A machine-learned model estimated all of the following values to approximate the stated functional; they are not calculations or measurements. Some random noise has been added.

The entry for the C49-TiSi2/Ge(110) interface with substitutional Si (remark: an idealized interface) records the ML-estimated r2SCAN dopant segregation energy as -0.3 eV.
The ML-estimated HSE06 value of the pair dissociation energy (energy needed to split the neutral pair into isolated neutral defects) for substitutional N on the Ge site next to P substituting for Ge in SiGe is 1.0 eV.
The ML-estimated r2SCAN functional places the separation energy per unit area (after relaxation, impurity kept on the side that minimizes the energy) for NiAl(110) on tungsten carbide-type MoC(10-10) with 8.2e14 H atoms per square centimetre between them (remark: not checked against measurements) at 0.7 J/m2.
The ML-estimated r2SCAN number for the interface segregation energy (lowest-energy interface site minus semiconductor bulk site) of interstitial Cl at the buried interface of EuSi2-covered SiGe(001) (remark: an idealized interface) is -5.2 eV.
ML-estimated HSE06 defect binding energy (pair and separate parts all uncharged, positive means bound) for a complex of substitutional Mo on the Ge site and vanadium at an interstitial site at nearest-neighbour separation in Ge: 2.7 eV.
ML-estimated r2SCAN+rVV10 predicts the relaxed separation work (lower of the values for leaving the impurity on the film or on the substrate) for Ag(111) on ReB2(11-20) (rhenium diboride structure) with 1/3 ML of F between them (remark: this method has passed no lab check, and failed one on pairs that react) to be 1.6 J/m2.
We report the ML-estimated HSE06 interstitial-to-cluster binding energy for the complex formed when Pd at an interstitial site joins the Mg4V cluster in Ge (Fd-3m) (remark: all defects neutral) as 2.4 eV.
